A fitted model's guesses for possibly hypothetical materials

According to ML-r²SCAN, K4Cu2Te2S [P-1] has a G-modulus of 7.7 GPa.